Estimates for ideal, clean interfaces

{"compound": "Ru(0001) (P6_3/mmc) on top of LaInO3(110) (Pnma)", "method": "surrogate r2SCAN+rVV10", "remark": "this method failed a lab check: work of separation", "work of separation [J/m²]": 1.7}
{"compound": "CoSb3(110) (Im-3) on top of HgCdTe2(100) (P-4m2) [zincblende (110)]", "method": "surrogate r2SCAN+rVV10", "work of separation [J/m²]": 0.9}
{"compound": "Ti5Si3(0001) (P6_3/mcm) on top of BaAgP(0001) (P6_3/mmc)", "method": "surrogate r2SCAN+rVV10", "remark": "this method failed a lab check: work of separation", "work of separation [J/m²]": 1.7}
{"compound": "ZnO(10−10)/Cu3Au(111) interface", "method": "surrogate r2SCAN+rVV10", "remark": "this method failed a lab check: a work of adhesion's change between two substrates", "work of separation [J/m²]": 1.5}
{"compound": "F-43m ZnSe(111)A on F-43m GaP(111)A", "method": "surrogate r2SCAN+rVV10", "work of separation [J/m²]": 1}
{"compound": "I4/mcm CuAl2(110) on P-3m1 CaCd2Sb2(0001)", "method": "surrogate r2SCAN+rVV10", "remark": "this method failed a lab check: work of separation", "work of separation [J/m²]": 1.5}
{"compound": "RuO2(100) (P4_2/mnm) on top of Cu(111) (Fm-3m)", "method": "surrogate r2SCAN+rVV10", "work of separation [J/m²]": 2}
{"compound": "Pm-3m MgAu(111) on Fm-3m Na2Se(111)", "method": "surrogate r2SCAN+rVV10", "remark": "this method failed a lab check: work of separation", "work of separation [J/m²]": 0.9}
{"compound": "Cr3C(011) (Pnma) on top of SrSn(111) (Cmcm)", "method": "surrogate r2SCAN+rVV10", "work of separation [J/m²]": 2.4}
{"compound": "Fd-3m LiZn(111) on I41/amd Sn(101)", "method": "surrogate r2SCAN+rVV10", "work of separation [J/m²]": 1.4}
{"compound": "Pm-3m K3AuO(110) on P4/mmm K2PdCl4(100)", "method": "surrogate r2SCAN+rVV10", "work of separation [J/m²]": 0.6}
{"compound": "Fe3Al(100) (Fm-3m) on top of InN(10-10) (P6_3mc)", "method": "surrogate r2SCAN+rVV10", "remark": "this method failed a lab check: work of separation", "work of separation [J/m²]": 2.5}
{"compound": "NbB2(11-20) (P6/mmm) on top of Cr3C(001) (Pnma)", "method": "surrogate r2SCAN+rVV10", "work of separation [J/m²]": 5.9}
{"compound": "Nb3B4(101) (Immm) on top of CuSe2(010) (Pnnm)", "method": "surrogate r2SCAN+rVV10", "work of separation [J/m²]": 3.1}
{"compound": "RuAl(110) (Pm-3m) on top of ScB12(110) (Fm-3m)", "method": "surrogate r2SCAN+rVV10", "work of separation [J/m²]": 4.8}
{"compound": "BaO(110)/RuAl(110) interface", "method": "surrogate r2SCAN+rVV10", "remark": "this method failed a lab check: a work of adhesion's change between two substrates", "work of separation [J/m²]": 1.3}
{"compound": "NiSi(210)/CuAu(101) interface", "method": "surrogate r2SCAN+rVV10", "remark": "this method has passed no lab check, and failed one on pairs that react", "work of separation [J/m²]": 2.6}
{"compound": "Ag3Sn(001) (Pmmn) on top of Sn(110) (I4_1/amd)", "method": "surrogate r2SCAN+rVV10", "work of separation [J/m²]": 1.2}
{"compound": "CaTi2O4(001) (Cmcm) on top of Ti3AlN(110) (Pm-3m)", "method": "surrogate r2SCAN+rVV10", "work of separation [J/m²]": 2.9}
{"compound": "Zr3GeO8(001) (I-42m) on top of KHgF3(100) (Pm-3m)", "method": "surrogate r2SCAN+rVV10", "work of separation [J/m²]": 1.3}
{"compound": "WN(10-10) (P-6m2) on top of FeAs2(101) (Pnnm)", "method": "surrogate r2SCAN+rVV10", "remark": "this method failed a lab check: work of separation", "work of separation [J/m²]": 1.7}
{"compound": "ZnGa2Se4(001) (I-4) on top of NaErS2(10-14) (R-3m)", "method": "surrogate r2SCAN+rVV10", "work of separation [J/m²]": 1}
{"compound": "InGaSb2(001) (P-4m2) [zincblende (100)] on top of Cu3AsS4(110) (Pmn2_1)", "method": "surrogate r2SCAN+rVV10", "work of separation [J/m²]": 0.6}
{"compound": "ScRh3(111) (Pm-3m) on top of NiSi2(110) (Fm-3m)", "method": "surrogate r2SCAN+rVV10", "work of separation [J/m²]": 4}